Properties predicted by machine learning for materials that may not exist

When Sb (0001)/LaGaO<sub>3</sub> (010) is calculated with ML-r2SCAN+rVV10 with HSE06 band edges, the electron Schottky barrier is 2.4 eV. When Sn(100) on ZrO2(210) (polar orthorhombic hafnia structure) is calculated with ML-r2SCAN+rVV10 with HSE06 band edges, the electron Schottky barrier is 1.8 eV. When Zn (0001)/Sr-terminated SrSnO<sub>3</sub> (010) is calculated with ML-r2SCAN+rVV10 with HSE06 band edges, the electron Schottky barrier is 0.4 eV. When Ni (001)/LaGaO<sub>3</sub> (010) is calculated with ML-r2SCAN+rVV10 with HSE06 band edges, the electron Schottky barrier is 2.8 eV.